Learned estimates of DFT results for possibly hypothetical materials

At the ML-r²SCAN+rVV10 level, a neutral missing S atom (v_S) in rhombohedral ordered CdS₀.₂₅Se₀.₇₅ (space group R3m) (S-rich growth conditions) shows a defect formation enthalpy ΔHf of 2.83 eV.

At the ML-r²SCAN level, orthorhombic HfZr₂N (space group Cmc2₁) shows a plasma frequency of 2.57 eV.

According to ML-r²SCAN, triclinic LaTaNbVN₆ (space group P-1) has a conduction-band effective mass of 1.55 m0.

According to ML-HSE06, monoclinic EuMoSiO₅ (space group P2/c) has an estimated band-gap energy of 0.37 eV.

At the ML-r²SCAN+rVV10 with HSE06 band edges level, the P6₃/mmc WS₂(0001)/P2/c ZnWO₄(110) heterointerface shows a barrier height for holes going from the film to the substrate of 3.32 eV.

At the ML-r²SCAN level, RbCd4P3 (space group R-3m) shows an incompressibility of 44.4 GPa.

According to ML-r²SCAN+rVV10 with HSE06 band edges, Hf(0001) on AlPO4(10−12) (berlinite structure) has an electron barrier height of 2.59 eV.

At the ML-r²SCAN level, HfAl3 on Si(111) shows an interfacial energy per unit area (γ_int) of 1.10 J m⁻².